# Values estimated by a neural network for real and hypothetical materials

Formula; Method; Remark; Formation energy E_f [eV per atom]
glassy Se-Al-Ge (41 at.% Al and 14 at.% Ge, balance Se); ML-r2SCAN+rVV10; a learned potential made the glass; -0.64
glassy aluminum tantalum niobium oxide (Al₀.₆Ta₀.₂₃Nb₀.₁₇O₁.₉); ML-r2SCAN+rVV10; a learned potential made the glass; -3.09
melt-quenched amorphous Fe-Co-Zr-B (25 at.% Co, 9 at.% Zr and 8 at.% B, balance Fe); ML-r2SCAN; a learned potential made the glass; 0.03
glassy Al-B-Si-O (cation ratio Al:B:Si = 79:11:10); ML-r2SCAN+rVV10; a learned potential made the glass; -3.11
amorphous Fe87Si13 oxide; ML-r2SCAN+rVV10; a learned potential made the glass; -2.19
glassy C-B (21 at.% B, balance C, ρ = 3.020 g/cm³); ML-r2SCAN+rVV10; a learned potential made the glass; 0.57
glassy C-Co-Zn (37 at.% Co and 4 at.% Zn, balance C); ML-r2SCAN; a learned potential made the glass; 0.43
glassy Cu₂Si₃ (ρ = 2.364 g/cm³); ML-r2SCAN+rVV10; a learned potential made the glass; 0.26